Compound & Symmetry & Case & Method & Result \\
\hline
NRe$_2$O$_6$ & C2/c & - & ML-r2SCAN & lowest plasmon energy ħω_pl 2.1 eV \\
KAl$_2$Ga$_3$Hg$_4$S$_{12}$ & P1 & at 300 K & ML-r2SCAN & median phonon group velocity (heat-carrying modes) 1.48 km/s \\
MoIr$_2$Al$_8$ & Immm & - & ML-r2SCAN & N(E$_F$) including spin-orbit coupling 0.142 per eV per atom \\
Ag2MoSe4 & I-42m & - & ML-r2SCAN+rVV10 and r2SCAN & absolute infrared intensity of the most intense band 259 km/mol \\